These calculated values have been blurred a little, so none is exact.

Next is Cl on O's site next to N on O's site in monoclinic ZrO2 (P21/c) (remark: the host may rearrange around Cl_O–N_O(+2)), where approximate DFT (r2SCAN) puts the ε(2+/0) − E_v at 0.9 eV.
In this work, the ε(+/-) − E_v for S on O's site next to interstitial K in α-quartz SiO2 (P3221) (remark: S_O–K_i(+1) is lower with its parts further apart; the host may rearrange around S_O–K_i(-1)) at the approximate hybrid DFT (HSE06) level is 5.94 eV.
In the case of the complex formed by H at an interstitial site and interstitial O in beta-Ga2O3, the ε(2+/+) − E_v from approximate DFT (r2SCAN) is about 0.4 eV.
Turning to the complex formed by an Al substitutional on Zn and interstitial O in InGaZnO4 (P2/m, an ordered alloy), the approximate DFT (r2SCAN) ε(+/-) − E_v amounts to about 0.63 eV.
The approximate DFT (r2SCAN) ε(+/-) − E_v for a vacancy of Cd next to interstitial H in zinc-blende CdTe (F-43m) is about -0.14 eV.
Entry for the complex formed by a Hf substitutional on Si and Li at an interstitial site in low quartz (SiO2) (remark: the host may rearrange around Hf_Si–Li_i(-1)): approximate PBE0 ε(+/-) − E_v = 6.73 eV.
Property: ε(2+/+) − E_v; system: the complex formed by a F substitutional on O and a Zr substitutional on Y in cubic Y2O3 (Ia-3); approximate PBE0 value: about 4.89 eV.
Turning to F on O's site next to interstitial H in MgO (Fm-3m), the approximate DFT (r2SCAN) ε(2+/0) − E_v amounts to 2.7 eV.
Note on the complex formed by an Al substitutional on Si and F at an interstitial site in quartz (SiO2) (P3221) (remark: Al_Si–F_i can rearrange into a lower defect): ε(-/2-) − E_v with approximate hybrid DFT (HSE06) is 3.69 eV.
